# Learned estimates of DFT results for real and hypothetical materials

[ML-r2SCAN] Ac3I2O10 (No. 139) (remark: without LO-TO splitting): ω_max(Γ) = 693 cm^-1
[ML-r2SCAN+U] Ca4Mn3O15Fe3C (No. 173) (remark: without LO-TO splitting): ω_max(Γ) = 1303 cm^-1
[ML-r2SCAN+U] SrOsO3 (P63cm) (remark: without LO-TO splitting): ω_max(Γ) = 743 cm^-1
[ML-r2SCAN] Cs2Sb4O11 (No. 43) (remark: without LO-TO splitting): ω_max(Γ) = 819 cm^-1